Machine-learning estimates, not calculations

ML-predicted HSE06 gives mobile interstitial S in the +2 charge state in Sc2O3 (bixbyite) a migration barrier of 1.75 eV. ML-r2SCAN predicts that Bi atom at an interstitial site in charge state +1 in ZrO2 (monoclinic) has a migration barrier of 2.11 eV.